# Machine-learning estimates for possibly hypothetical materials

[ML-r2SCAN with HSE06 band edges] MgSiAsP (Cc), Sc_Si (remark: further charges may be stable): transition level above valence band (0/-1) = 0.32 eV